Estimated by a model fitted to DFT

Calculations on Mo substituting Ga and migrating via a Ga vacancy [-2] in GaSb (F-43m) (zinc-blende) with ML-HSE06 yield an energy barrier for diffusion (excluding formation) of 1.94 eV.
Calculations on interstitial arsenic diffusion in LiTaO3 (R3c) (rhombohedral, charge +3) with estimated r2SCAN yield a migration barrier of 1.82 eV.
With estimated r2SCAN, we obtain for vacancy-assisted Pt on N sites (with V_N) in TaN (WC-type) a hopping barrier for long-range diffusion of 4.92 eV.
With estimated r2SCAN, we obtain for In migration by the vacancy mechanism in Au (Fm-3m) (fcc, on Au's site, paired with a vacancy of Au) a migration barrier of 1.1 eV.
Calculations on the +3 state of the interstitial Co atom in GaP (zinc-blende) with estimated r2SCAN yield a migration barrier of 1.22 eV.
With ML-HSE06, we obtain for vacancy-assisted Ti on Ge sites (with V_Ge) with charge +1 in Ge (diamond-cubic) an activation energy for migration of 1.39 eV.
With ML-r2SCAN, we obtain for migration of interstitial palladium in ZrSiO4 (I41/amd) (zircon-type, charge +2) a long-range migration barrier of 0.81 eV.
Calculations on the interstitial Nb atom carrying total charge +3 in BAs (F-43m) (zinc-blende) with ML-predicted HSE06 yield a migration energy of 2.59 eV.
Calculations on Fe in interstitial configuration with charge +4 in bixbyite In2O3 with ML-HSE06 yield a long-range migration barrier of 1.11 eV.
Calculations on W_int in the +6 charge state in LaAlO3 (R-3c) (rhombohedral) with ML-r2SCAN yield a migration barrier of 3.69 eV.
Calculations on interstitial Au atoms carrying total charge +1 in CdTe (F-43m) (zinc-blende) with ML-estimated HSE06 yield an activation energy for migration of 0.49 eV.
With estimated r2SCAN, we obtain for interstitially diffusing Br carrying total charge +1 in fluorite CaF2 a hopping barrier for long-range diffusion of 1.11 eV.
Calculations on the +3 state of In_int in Si (Fd-3m) (diamond-cubic) with ML-predicted r2SCAN yield a long-range migration barrier of 1.26 eV.
Calculations on O hopping via vacancies in C (Fd-3m) (diamond-cubic, on C's site, paired with a vacancy of C, charge +1) with ML-HSE06 yield a migration barrier of 6.02 eV.
With ML-estimated HSE06, we obtain for Mo_i^+6 in rutile TiO2 an activation energy for migration of 1.32 eV.
Calculations on Cu atom at an interstitial site in charge state +1 in bixbyite Sc2O3 with estimated r2SCAN yield a long-range migration barrier of 0.72 eV.
Calculations on the +3 state of Br on interstitial sites in wurtzite BeO with estimated r2SCAN yield a rate-limiting migration barrier of 2.33 eV.
Calculations on interstitial Br, q = -1 in zinc-blende AlAs with estimated r2SCAN yield a kinetic barrier to long-range diffusion of 1.12 eV.
With surrogate HSE06, we obtain for mobile interstitial Pd [+1] in zinc-blende GaAs a migration enthalpy of 0.32 eV.
Calculations on the H interstitial [-1] in wurtzite ZnO with ML-predicted r2SCAN yield a kinetic barrier to long-range diffusion of 1.05 eV.
Calculations on Ba migration by the interstitial mechanism in HfZrO4 (Pc) (ordered ferroelectric, charge +2) with ML-predicted HSE06 yield a migration energy of 1.87 eV.
Calculations on Cu_int carrying total charge 0 in MgO (Fm-3m) (rock-salt) with ML-predicted r2SCAN yield a migration barrier of 0.24 eV.
With ML-predicted r2SCAN, we obtain for Be_N + V_N complex in ZrN (Fm-3m) (rock-salt) an energy barrier for diffusion (excluding formation) of 3.67 eV.
Calculations on H_Rh bound to a nearest-neighbour Rh vacancy in fcc Rh with estimated r2SCAN yield a kinetic barrier to long-range diffusion of 0.87 eV.